Se45Ge42In13 glass was studied in ML-r2SCAN+rVV10 (remark: a learned potential made the glass), where its mass density ρ_m equals 5.15 g/cc.